A: Ta₀.₉₄V₀.₀₆C has an ML-estimated polycrystalline Young's modulus of 532 GPa.

A: Cr2 Rb2 Te7 has an ML-estimated polycrystalline Young's modulus of 25 GPa.